{"formula": "CsH3Li2O3", "sg": "P2_1/m, No. 11", "case": "(001) surface plane, from the bulk band edges", "xc": "ML-HSE", "E_vac − E_VBM [eV]": 5.53}
{"formula": "BaLu2O4", "sg": "Pnma, No. 62", "case": "F on the O site (F(O)), defect formation energy minimized over growth conditions", "xc": "ML-r2SCAN with HSE06 band edges", "remark": "further charges may be stable", "defect formation enthalpy with the Fermi energy at midgap [eV]": -0.95}
{"formula": "SrMgCoSnRh", "sg": "P4/nmm", "xc": "ML-r²SCAN", "modulus of elasticity in shear [GPa]": 33.5}
{"formula": "Pt2Zn2Zr", "sg": "P2_1/m, No. 11", "xc": "ML-r²SCAN", "E_form [eV per atom]": -0.79}